Si(001) with a NbNi₃ overlayer, with Li segregation was studied in ML-r2SCAN with HSE06 band edges (remark: this method failed a lab check), where its E_c − E_F at the interface equals 0.5 eV. Within ML-r2SCAN+rVV10, TlAsO2 [C2/c] is found to have a bulk modulus of 23 GPa. TmTi₂Te₃Pd₁₁ [P4₁] was studied in ML-DFT (r2SCAN) (remark: 4f levels left out), where its predicted energy band gap equals 0.0 eV. Within ML-RPBE, the (0001) surface of Sr3Sb24ThTe24S4 [R3m] is found to have a H adsorption energy (RPBE) of 0.1 eV. CsMgCl3 [P63/mmc] was studied in ML-GW (G0W0@r2SCAN), where its predicted energy band gap equals 8.6 eV. Cs3Na3CdCoBeSe6 [C2/m] was studied in ML-r2SCAN+rVV10, where its shear modulus equals 12 GPa. TlReI₃As₂F [P1] was studied in ML-vdW-DF-cx, where its predicted energy band gap equals 0.6 eV. Ba₆MgIn₃ [C222] was studied in ML-DFT (r2SCAN), where its predicted energy band gap equals 0.0 eV. Sr₂BiAlS₅ [Cmc2₁] was studied in ML-r2SCAN+rVV10, where its electron effective mass m* equals 0.6 m_0. Within ML-r2SCAN+rVV10, YTeBr(001) surface [P2/c] is found to have an ionization energy of 6.0 eV. La₁₀Bi₃Te₃ [P6̄2m] was studied in ML-DFT (r2SCAN), where its ρ(300 K) equals 72 μΩ-cm. Within ML-r2SCAN+rVV10, Nd₂Sc₄Tl₄Te₂S₉ [Cc] is found to have an electron effective mass m* of 0.9 m_0. Within ML-PBE0, Ca₂SnO₄ [Pnma] is found to have an ε_∞ of 3.0. Within ML-r2SCAN+rVV10, BaGe₂As₂(011̄8) surface [R3̄m] is found to have a surface energy γ of 0.5 J m⁻². Within ML-HSE06 on a learned potential's paths, Znᵢ diffusion in ZnFe₂S₄ [I4̄2m] (ion charge: 1, path: the easiest) is found to have a migration barrier of 0.7 eV. Within ML-GW (G0W0@r2SCAN), LaCuO₂ [R3̄m] is found to have a predicted energy band gap of 3.7 eV. amorphous Si53Ga47 oxide was studied in ML-r2SCAN+rVV10 (remark: a learned potential made the glass), where its density ρ equals 3.3 g/cc. a film of a-Sn₀.₈Zr₀.₂O₂ on GaN was studied in ML-r2SCAN with hybrid band edges (remark: a learned potential made the glass; this method failed a lab check), where its electron tunneling barrier equals -0.7 eV. Ti with V in solid solution (900 K) was studied in ML-DFT (r2SCAN), where its intergranular segregation free energy equals -0.2 eV. LaY₃W₆O₂₄ [C222] was studied in ML-DFT (r2SCAN), where its E_form equals -2.8 eV/atom. PbFe(FO)(CF)₅·4H₂O [P1̄] was studied in ML-r2SCAN+rVV10, where its effective mass (holes) equals 37 m_0. Within ML-r2SCAN+rVV10 with HSE06 band edges, the NaCl(001)/Sn(100) interface is found to have an E_c − E_F at the interface of 3.1 eV. Within an ML model of a dielectric-dependent hybrid with spin–orbit coupling, the SrGe₀.₂₅Zr₀.₇₅O₃/Bi₀.₅La₀.₅InO₃ heterojunction (substrate: BaZr₀.₅Sn₀.₅O₃(001)) (remark: this method failed a lab check) is found to have an electron barrier from SrZr₀.₇₅Ge₀.₂₅O₃ into La₀.₅Bi₀.₅InO₃ of -0.9 eV. SiTaPt₄ [C2/m] was studied in ML-DFT (r2SCAN), where its shear modulus equals 83 GPa.